Learned estimates of DFT results for known or invented materials.

formula & theory & valence band discontinuity ΔE$_v$ (positive if higher in the film) [eV] \\
\hline
ZnSe (111)A/Li$_2$PdO$_2$ (001) heterostructure & ML-r²SCAN+rVV10 with HSE06 band edges & 0.81 \\